1. Sc6CB5 in C2/m, monoclinic, neutral B vacancy defect: ML-r²SCAN net moment change per monovacancy (ΔM_vac) 0.003 Bohr magnetons